# Machine-learning estimates for known or invented materials

1. melt-quenched amorphous SiC:H (11 at.% Si, 74 at.% C and 15 at.% H, 1.800 g/cm3): ML-r2SCAN+rVV10 (remark: a learned potential made the glass; the potential biases the coordination) mean coordination number ⟨r⟩ 3.1
2. a-MgNiP (atomic ratio Mg:Ni:P = 69:23:8): ML-r²SCAN (remark: a learned potential made the glass) mean coordination number ⟨r⟩ 11.9
3. amorphous Fe49Co38Zr10B3: ML-r²SCAN (remark: a learned potential made the glass) mean coordination number ⟨r⟩ 12.5
4. melt-quenched amorphous NbBH (atomic ratio Nb:B:H = 52:23:25, 2.069 g/cm3): ML-r2SCAN+rVV10 (remark: a learned potential made the glass; the potential biases the coordination) mean coordination number ⟨r⟩ 7.8
5. a-FeYSc (atomic ratio Fe:Y:Sc = 77:18:5): ML-r²SCAN (remark: a learned potential made the glass) mean coordination number ⟨r⟩ 12.1
6. melt-quenched amorphous GaB (atomic ratio Ga:B = 11:89, 2.229 g/cm3): ML-r2SCAN+rVV10 (remark: a learned potential made the glass; the potential biases the coordination) mean coordination number ⟨r⟩ 5.7
7. amorphous Ag12Si4Zr84: ML-r2SCAN+rVV10 (remark: a learned potential made the glass) mean coordination number ⟨r⟩ 12.2
8. melt-quenched amorphous NiWSi (atomic ratio Ni:W:Si = 28:13:59): ML-r²SCAN (remark: a learned potential made the glass) mean coordination number ⟨r⟩ 9.9
9. amorphous La67B33: ML-r²SCAN (remark: a learned potential made the glass) mean coordination number ⟨r⟩ 10.9
10. melt-quenched amorphous AgTe4: ML-r2SCAN+rVV10 (remark: a learned potential made the glass) mean coordination number ⟨r⟩ 3.5
11. melt-quenched amorphous GeSb (atomic ratio Ge:Sb = 22:78): ML-r2SCAN+rVV10 (remark: a learned potential made the glass) mean coordination number ⟨r⟩ 3.3
12. melt-quenched amorphous NiPdTiN (atomic ratio Ni:Pd:Ti:N = 58:25:5:12): ML-r²SCAN (remark: a learned potential made the glass) mean coordination number ⟨r⟩ 11.2
13. melt-quenched amorphous BiWH (atomic ratio Bi:W:H = 64:22:14, 2.348 g/cm3): ML-r2SCAN+rVV10 (remark: a learned potential made the glass; the potential biases the coordination) mean coordination number ⟨r⟩ 4.3
14. amorphous Fe52B28Ta20: ML-r²SCAN (remark: a learned potential made the glass) mean coordination number ⟨r⟩ 11.8
15. melt-quenched amorphous GeSiSe (atomic ratio Ge:Si:Se = 7:28:65): ML-r2SCAN+rVV10 (remark: a learned potential made the glass) mean coordination number ⟨r⟩ 2.7
16. melt-quenched amorphous NiTe (atomic ratio Ni:Te = 77:23): ML-r²SCAN (remark: a learned potential made the glass) mean coordination number ⟨r⟩ 10.3